A fitted model's guesses for materials that may not exist.

Si0.54Al0.36Mg0.07Sc0.03O1.735 glass / an ML model of a learned potential / volumetric mass density 2.5 g/cm3